# Machine-learning estimates for possibly hypothetical materials

crystal  method  remark  work of separation [J/m²]
V₂NiSe₄ (2L)  ML-r2SCAN+rVV10  this method failed a lab check  0.375